Estimates, from a fitted model

# ML-estimated band gap [eV]; ML-estimated enthalpy of formation ΔH_f [eV per atom]
Mg$_{0.9}$Cd$_{2.1}$As$_{2}$ is 0.63 -0.37
cubic Mg$_{2}$Ge$_{0.54}$Sn$_{0.46}$ (space group Fm$\bar{3}$m) is 0.46 -0.33
tetragonal CoO$_{3}$Sb (space group P4mm) is 2.31 -1.45
EuC$_{3}$Si$_{3}$N$_{9}$ is 3.14 -0.71
Al1.94In0.06ZnS4 is 3.54 -1.28
BaNa2SiSe4 is 3.30 -1.40
K$_{0.75}$Cs$_{2.25}$NaMo$_{2}$O$_{8}$ is 4.52 -2.23
Al$_{0.5}$Br$_{0.5}$ is 2.06 -0.88
GdI$_{2}$NO$_{5}$ is 3.30 -1.25
Cs$_{6}$H$_{22}$K$_{3}$Na$_{3}$Ti$_{2}$ is 3.49 -0.33
Ca$_{6}$Se$_{5}$Te is 3.75 -2.23
TmGaO3 is 4.89 -3.15
cubic Pb$_{0.89}$Sr$_{0.11}$Se (space group Fm$\bar{3}$m) is 0.45 -0.65
RbCd$_{4}$Ga$_{4.97}$Al$_{0.03}$S$_{12}$ is 3.00 -0.94
O$_{7}$Pr$_{2}$Ti$_{2}$ is 3.42 -3.62
Ba1.88Sr0.12NdNbO6 is 3.88 -3.34